Approximate values from a learned model for known or invented materials.

ML-r²SCAN gives the tellurium–barium anti-site defect pair in barium orthotellurate (P2_1/c) (charge: 0) a total energy change on exchanging the positions of two nearby atoms of 4.7 eV. ML-r²SCAN+rVV10 gives the copper–indium anti-site defect pair in copper indium sulfide (I-42d) (charge: 0) a total energy change on exchanging the positions of two nearby atoms of 1.0 eV. ML-r²SCAN gives the hafnium–magnesium anti-site defect pair in magnesium beryllium hafnium oxide MgBeHfO4 (Pnma) (charge: 0) a total energy change on exchanging the positions of two nearby atoms of 1.1 eV. ML-r²SCAN predicts that the yttrium–strontium anti-site defect pair in strontium lithium yttrium fluoride Sr6LiY3F22 (P2_1/c) (charge: 0) has a total energy change on exchanging the positions of two nearby atoms of 0.6 eV. ML-r²SCAN predicts that the cobalt–indium anti-site defect pair in YCo2In intermetallic (Pmma) (charge: 0) has a total energy change on exchanging the positions of two nearby atoms of 1.2 eV. ML-r²SCAN predicts that the silver–strontium anti-site defect pair in AgFSrTe (P4/nmm) (charge: 0) has a total energy change on exchanging the positions of two nearby atoms of 3.4 eV. ML-r²SCAN gives the gold–thallium anti-site defect pair in Au2NaNiPtTl (Pmma) (charge: 0) a total energy change on exchanging the positions of two nearby atoms of 0.6 eV. ML-r²SCAN gives the silicon–chlorine anti-site defect pair in AsClSi (P1) (charge: 0) a total energy change on exchanging the positions of two nearby atoms of 3.1 eV. ML-r²SCAN+rVV10 gives Ge and Y on each other's sites in NaYGeSe3 (P21/m) (charge: 0) a total energy change on exchanging the positions of two nearby atoms of 1.3 eV. ML-r²SCAN predicts that the titanium–scandium anti-site defect pair in scandium tantalum titanium nitride Sc8TaTiN10 (Immm) (charge: 0) has a total energy change on exchanging the positions of two nearby atoms of -0.4 eV. ML-r²SCAN gives Nb and V on each other's sites in Nb5V6InC7 (P-3m1) (charge: 0) a total energy change on exchanging the positions of two nearby atoms of 0.1 eV. ML-r²SCAN gives C and Ge on each other's sites in Ti5CGe4 (R-3m) (charge: 0) a total energy change on exchanging the positions of two nearby atoms of 2.9 eV. ML-r²SCAN predicts that the manganese–silicon anti-site defect pair in zirconium manganese silicide ZrMn2Si2 (I4/mmm) (charge: 0) has a total energy change on exchanging the positions of two nearby atoms of 2.5 eV. ML-r²SCAN predicts that the barium–germanium anti-site defect pair in barium iron copper germanide Ba2FeCuGe2 (P-6m2) (charge: 0) has a total energy change on exchanging the positions of two nearby atoms of 3.9 eV. ML-r²SCAN predicts that Mn and Ni on each other's sites in MnCo8Ni24Os (P4/mmm) (charge: 0) has a total energy change on exchanging the positions of two nearby atoms of 0.0 eV. ML-r²SCAN predicts that In and Mg on each other's sites in NaMg2InS4 (I-42m) (charge: 0) has a total energy change on exchanging the positions of two nearby atoms of 0.4 eV. ML-r²SCAN gives Ge and Ba on each other's sites in BaGeP2 (P41212) (charge: 0) a total energy change on exchanging the positions of two nearby atoms of 3.4 eV. ML-r²SCAN gives Al and Tb on each other's sites in Tb2Al7Si2Au (P3m1) (charge: 0) a total energy change on exchanging the positions of two nearby atoms of 2.0 eV. ML-r²SCAN+rVV10 predicts that the arsenic–germanium anti-site defect pair in As2GeLa4Se (P2/m) (charge: 0) has a total energy change on exchanging the positions of two nearby atoms of -0.1 eV. ML-r²SCAN predicts that Pd and S on each other's sites in Ta4GeTePd3S6 (P4/nmm) (charge: 0) has a total energy change on exchanging the positions of two nearby atoms of 2.6 eV. ML-r²SCAN predicts that the oxygen–tantalum anti-site defect pair in tantalum oxide Ta6O (P-1) (charge: 0) has a total energy change on exchanging the positions of two nearby atoms of 4.8 eV. ML-r²SCAN gives the boron–copper anti-site defect pair in strontium copper boride SrCu4B4 (P4_2/nmc) (charge: 0) a total energy change on exchanging the positions of two nearby atoms of 2.2 eV. ML-r²SCAN+U predicts that the copper–strontium anti-site defect pair in As2Cu3O9Sr (P2_1/c) (charge: 0) has a total energy change on exchanging the positions of two nearby atoms of 2.6 eV. ML-r²SCAN predicts that the oxygen–titanium anti-site defect pair in manganese titanium oxide MnTi3O7 (P-1) (charge: 0) has a total energy change on exchanging the positions of two nearby atoms of 7.8 eV.